Formula, Functional, Remark, Result
GaAs–Al0.75Ga0.25N heterointerface (substrate: GaN(0001)), ML-HSE06 with spin–orbit coupling, this method failed a lab check, valence band lineup (GaAs measured from Al0.75Ga0.25N) 1.5 eV
GaAs–GaP heterointerface (substrate: GaAs(001)), ML-HSE06 with spin–orbit coupling, this method failed a lab check, valence band lineup (GaAs measured from GaP) 0.3 eV
In0.5Ga0.5As–AlAs0.25Sb0.75 heterointerface (substrate: GaAs0.25Sb0.75(001)), ML-HSE06 with spin–orbit coupling, this method failed a lab check, valence band lineup (In0.5Ga0.5As measured from AlAs0.25Sb0.75) 0.0 eV
ZnS0.125Te0.875–Hg0.3125Zn0.6875Se heterointerface (substrate: Zn0.125Mg0.875Se(110)), ML-HSE06 with spin–orbit coupling, this method failed a lab check, valence band lineup (ZnS0.125Te0.875 measured from Hg0.3125Zn0.6875Se) 0.6 eV
Zn0.5Cd0.5Se–MgSe0.75Te0.25 heterointerface (substrate: InP(001)), ML-HSE06 with spin–orbit coupling, this method failed a lab check, valence band lineup (Zn0.5Cd0.5Se measured from MgSe0.75Te0.25) 0.1 eV
Al0.25Ga0.75As/Hg0.5Mg0.5S0.875Te0.125 on Sn(001), ML-HSE06 with spin–orbit coupling, this method failed a lab check, valence band lineup (Al0.25Ga0.75As measured from Hg0.5Mg0.5S0.875Te0.125) 0.9 eV
In0.3125Al0.6875As–Ga0.75Al0.25As0.875P0.125 heterointerface (substrate: InP(001)), ML-HSE06 with spin–orbit coupling, this method failed a lab check, valence band lineup (In0.3125Al0.6875As measured from Ga0.75Al0.25As0.875P0.125) -0.3 eV
CdTe–Cd0.6875Mg0.3125Se0.8125Te0.1875 heterointerface (substrate: Cd0.0625Mg0.9375Te(001)), ML-HSE06 with spin–orbit coupling, this method failed a lab check, valence band lineup (CdTe measured from Cd0.6875Mg0.3125Se0.8125Te0.1875) 0.5 eV
InP–In0.5Al0.375Ga0.125As0.875Sb0.125 heterointerface (substrate: InAs(001)), ML-HSE06 with spin–orbit coupling, this method failed a lab check, valence band lineup (InP measured from In0.5Al0.375Ga0.125As0.875Sb0.125) -0.3 eV
Zn0.75Cd0.25Te–Zn0.8125Cd0.1875Te heterointerface (substrate: GaSb(001)), ML-HSE06 with spin–orbit coupling, this method failed a lab check, valence band lineup (Zn0.75Cd0.25Te measured from Zn0.8125Cd0.1875Te) 0.0 eV
In0.625Al0.375As0.875Sb0.125/In0.625Al0.375P on InP(001), ML-HSE06 with spin–orbit coupling, this method failed a lab check, valence band lineup (In0.625Al0.375As0.875Sb0.125 measured from In0.625Al0.375P) 0.6 eV
AlAs0.8125P0.1875/In0.125Ga0.875P on Al0.8125Ga0.1875As(110), ML-HSE06 with spin–orbit coupling, this method failed a lab check, valence band lineup (AlAs0.8125P0.1875 measured from In0.125Ga0.875P) -0.3 eV